Crystal & Symmetry & Functional & Result \\
\hline
RhCo$_4$Sc & #216 & ML-r²SCAN & first (lowest) plasmon energy 9.2 eV \\
La$_3$CrHf$_2$ & #166 & ML-r²SCAN & energy of formation including the spin-orbit interaction 0.16 eV/atom \\
La3NTe3 & P21/c & ML-r²SCAN+rVV10 & binding energy per atom relative to free atoms (SOC included) 5.31 eV/atom \\
K$_2$Cu$_3$ZnAs$_3$O$_{12}$F & #11 & ML-r²SCAN & slope of ln(magnetic moment) vs. ln(volume) 0.03 \\
CuTbSb$_2$ & #129 & ML-r²SCAN & Young's modulus (Y) 83 GPa \\
SnHf$_2$GeO$_8$ & #62 & ML-r²SCAN & electron polaron stabilization energy 128 meV \\
Ru$_3$FeGa$_4$Se$_3$O$_9$ & #10 & ML-r²SCAN shifted to the HSE06 gap & α$_{direct}$ at λ = 589 nm 6.1 per μm \\
MoSr$_2$O$_5$ & #5 & ML-DD-r²SCANH with spin-orbit coupling & difference between the lowest direct and fundamental band gaps (E$_{dir}$ − E$_g$) in DD-r2SCANH 0.072 eV \\
NiZnP$_2$O$_7$ & #2 & ML-r²SCAN+U shifted to the HSE06 gap & constringence 62.0 \\
W$_2$CsO$_6$F & #5 & ML-r²SCAN+rVV10 & second-order elastic constant C$_{13}$ 26 GPa \\
Sr2NiPd3Pa4 & P-4m2 & ML-r²SCAN & unscreened intraband plasma energy 2.40 eV \\
LaZrScCuSiSn$_2$ & #1 & ML-r²SCAN & smallest principal plasma frequency 1.80 eV \\
Sn$_3$Al$_2$Sr$_3$ & #63 & ML-r²SCAN & ρλ along the worst axis 113 ×10⁻¹⁶ Ω m² \\
Ru$_4$ZrSc$_2$Ge$_4$ & #71 & ML-r²SCAN & density 8.11 g/cm^3 \\
I41/amd Mo2N(001) on Pnma NiSi(011) & - & ML-r²SCAN+rVV10 & work function of Mo$_2$N minus that of NiSi -1.04 eV \\
CoHf$_2$Sb & #11 & ML-r²SCAN & energy of formation including the spin-orbit interaction -0.45 eV/atom \\
Ga$_4$Ag$_3$ScLa$_2$ & #115 & ML-r²SCAN & electronic DOS g(E$_F$) 0.579 per eV per atom \\
Mg$_3$Ge$_2$O$_7$ & #139 & ML-r²SCAN & E$_b$ (hole polaron) 370 meV \\
MnCrMo & #74 & ML-r²SCAN & visible transmittance T$_{vis}$ at a film thickness of 10 nm 12.2 % \\
Y2Pd2Au & P4/mbm & ML-r²SCAN & binding energy per atom relative to free atoms (SOC included) 4.89 eV/atom \\
Rh$_4$Ni$_6$Tc$_2$Ga$_5$Al$_3$ & #25 & ML-r²SCAN & −Re(ε)/Im(ε) at a wavelength of 633 nm 0.09 \\
Au$_2$Ag$_3$Ta$_2$Li$_9$S$_{16}$ & #7 & ML-r²SCAN+rVV10 and r²SCAN & hole Fröhlich coupling constant 1.72 \\
ordered Hf$_{0.2}$Zr$_{0.8}$Fe & #123 & ML-r²SCAN & minimum principal-axis bare plasma energy ħω_p,min 3.00 eV \\
Ir$_4$Cr$_3$N$_2$ & #194 & ML-r²SCAN & ρλ along the worst axis 33.7 ×10⁻¹⁶ Ω m² \\